Surrogate-model predictions

α-quartz SiO2, V_O defect adjacent to one Na atom in an interstitial position; surrogate HSE06 (remark: shallow levels aren't counted); 0/-1 thermodynamic level (from VBM) 6.55 eV
La2O3 (P-3m1), interstitial Ag, q = 0, hexagonal; surrogate HSE06; activation energy for migration 0.47 eV
AlN, B_int^+1, wurtzite; ML-estimated r2SCAN; diffusion barrier 1.24 eV
cubic Y2O3 (Ia-3), interstitial Co next to interstitial Co; ML-HSE06; pair binding energy for a Fermi level at mid-gap -0.05 eV